Properties predicted by machine learning for real and hypothetical materials (not first-principles results).

We ran ML-HSE06 + spin-orbit coupling on In0.875Al0.125Sb/In0.25Al0.3125Ga0.4375Sb on GaP(001) (remark: this method failed a lab check) and found that its CBO (In₀.₂₅Al₀.₃₁₂₅Ga₀.₄₃₇₅Sb − In₀.₈₇₅Al₀.₁₂₅Sb) is 0.3 eV.
We ran ML-r²SCAN on the (0001) face of Sc₅Ti₁₈Sn₂Sb₄Pd₃ (space group P6̄m2) and found that its surface energy is 1.6 J m-2.
We ran ML-r²SCAN on TlLiZn2O4 (space group P4mm) and found that its B0 is 114 GPa.
We ran ML-HSE on PtHf₃Ti₁₂S₃₂ (space group C2) and found that its estimated energy band gap is 0.9 eV.
When S vacancy in HgS (space group F-43m) (in the growth that favours it most) is calculated with ML-r2SCAN with HSE06 band edges (remark: further charges may be stable), the midgap formation energy is 0.1 eV.
When Pb3O2Br2 (space group P21/m) is calculated with ML-r2SCAN+rVV10, the shear modulus G is 12 GPa.
When Pd₂AgZn₃Bi₄ (space group P4̄m2) is calculated with ML-r2SCAN+rVV10, the ωp is 4.6 eV.
We ran ML-r2SCAN+rVV10 on amorphous Zr84Si16 oxide (remark: a learned potential made the glass) and found that its formation energy relative to the pure elements is -3.5 eV per atom.
When the (1 0 0) face of NaLaCu₂F₈ (space group I422) is calculated with ML-r2SCAN+rVV10, the ionization potential (IP) is 7.7 eV.
When the (1 3 1) face of K₃LaSc₂O₆ (space group C2/m) is calculated with ML-r²SCAN, the ionization potential (IP) is 3.7 eV.
When the (0001) face of Zn₄MnSe₅ (space group P3m1) is calculated with ML-r2SCAN+rVV10, the surface energy is 0.6 J m-2.
We ran ML-r²SCAN on MgCu₃P₂ (space group C2/m) and found that its estimated energy band gap is 0.0 eV.
We ran ML-r²SCAN on sodium yttrium double carbonate (space group C2/c) and found that its high-frequency dielectric constant ε∞ (r2SCAN) is 2.7.
We ran ML-r²SCAN on CaCu₈Ge₃ (space group P312) and found that its ωp is 4.2 eV.
When La₄Ag₃Sb₈ (space group I4̄2m) is calculated with ML-r2SCAN+rVV10, the ΔHf is -0.9 eV per atom.
We ran ML-r2SCAN+rVV10 on CrSb₂Se₄ (space group C2/m) and found that its B0 is 30 GPa.
When two-layer AgAlP₂Se₆ is calculated with ML-r2SCAN+rVV10 (remark: this method failed a lab check), the work of separation is 0.26 J m-2.
We ran ML-r²SCAN on Ta at infinite dilution in molybdenum (space group Im3̄m) and found that its solution energy relative to the elemental solute is -0.7 eV.
When rhombohedral MoS₂(0001) covered by β-Mo₂N(100) is calculated with ML-r2SCAN+rVV10 (remark: this method failed a lab check), the work of separation is 1.3 J m-2.
When Al₃C₂Y (space group P6₃/mmc) is calculated with ML-r²SCAN, the ωp is 3.4 eV.
We ran ML-r2SCAN+rVV10 on CsScNpS₅ (space group Pnn2) and found that its conduction-band effective mass is 9 m_e.
When Ti₄Ga₅Se₁₁ (space group P2/m) is calculated with ML-r2SCAN+D4, the B0 is 32 GPa.
We ran ML-r2SCAN+rVV10 on P-3m1 PdTe2(0001) on P21/c LaTaO4(001) (remark: this method failed a lab check) and found that its work of separation is 0.4 J m-2.
We ran ML-r²SCAN on the (0 2 3) face of YTi₂GaBi (space group Cmcm) and found that its E_vac − EF is 3.7 eV.